README: all listed values are machine-learned estimates of what the stated method would give and should not be cited as calculations or measurements. Some random noise has been added.

With the ML-predicted r2SCAN functional, the interface segregation energy (lowest-energy interface site minus semiconductor bulk site) for the V3Ge/SiGe(001) heterointerface hosting substitutional Sb (remark: an idealized interface) works out to -1.3 eV.
The ML-predicted r2SCAN segregation energy per atom (most stable interface position minus a position inside the semiconductor) for one Be atom in place of a host Si atom at the SiGe(001) face beneath a layer of amorphous Dy0.9Si0.1O1.55 (remark: an idealized interface; a learned potential made the glass) is -0.4 eV.
ML-predicted r2SCAN predicts the dopant segregation energy (best interface site relative to the semiconductor interior, negative if the interface is preferred) for a single Nb interstitial sitting between the amorphous Ta0.6Si0.4O2.3 film and the Si(001) surface (remark: an idealized interface; a learned potential made the glass) to be about 0.1 eV.
Next is the YGe/Ge(001) interface with Ga occupying one Ge site (remark: an idealized interface), where ML-predicted r2SCAN puts the segregation energy per dopant atom at -0.6 eV.
